crystal  space group  theory  highest figure of merit for piezoelectric energy harvesting [GPa]
ZrCl₂  No. 160  ML-r2SCAN+rVV10 and r2SCAN  0.10
Hg₃MgSe₄  No. 121  ML-r2SCAN  1.15
HgZnSe2  Cm  ML-r2SCAN  0.80
BiBa₄PO  No. 107  ML-r2SCAN+rVV10 and r2SCAN  0.12